Rough figures, taken from calculations and perturbed at random

When the Ti_Hf–V_Hf complex in monoclinic hafnium dioxide is calculated with approximate HSE (remark: the host may rearrange around Ti_Hf–v_Hf(-1); the host may rearrange around Ti_Hf–v_Hf(-2); Ti_Hf–v_Hf can rearrange into a lower defect), the charge-state transition level (-1/-2) under the CBM is 3.61 eV.